Estimates, from a fitted model

compound | ML-estimated lattice constant c [Å]
K0.9Cs0.1CoO2.058 (P63/mmc, hexagonal), 10.4
CuYbAs (P63/mmc, hexagonal), 8.2
MnRbSbF6 (P321, trigonal), 6.9
P-6m2 AgNiSi, 5.8
CeH3TiMoO7 (P43, tetragonal), 8.3
TlNdAs (P63/mmc, hexagonal), 9.9
R-3c CsZr2As3O12, 15.1
Bi3Mg5Se (P63/mcm, hexagonal), 8.9
Gd0.39Y0.61Zr3 (R-3m, rhombohedral), 10.2
La0.84MnPb0.16O3 (R-3c, rhombohedral), 13.4
RbBSn4N4 (I41/a, tetragonal), 10.9
P6/mmm Si2Pd, 5.0
Fe0.3Mg0.7Sb2O4 (P42/mbc, tetragonal), 6.9
Cs2IrB2O6 (R-3m, rhombohedral), 14.1
P-62m Ca5As12Rh19, 3.50
ZnBaSbCl (P4/nmm, tetragonal), 10.7
BaCd0.6Ca0.4AsF (P4/nmm, tetragonal), 11.6
OPTlZn (R-3m, rhombohedral), 23.7
BPd2Au2 (P4/mbm, tetragonal), 4.56
P-62m As2RhTb6, 4.77
Al3LiSrN4 (I41/a, tetragonal), 9.6
R-3m NaTbSe2, 21.2
Zr0.05Hf0.95Pt2Sn (P63/mmc, hexagonal), 8.3
R-3 La3ScO6, 10.6